Machine-learning estimates, not calculations

monoclinic HfO2 (P21/c), vacancy of Hf next to interstitial Cr | ML-hybrid DFT (HSE06) | binding energy (positive if they attract) (v_Hf(-1) + Cr_i(+3) → v_Hf–Cr_i(+2)): 4.66 eV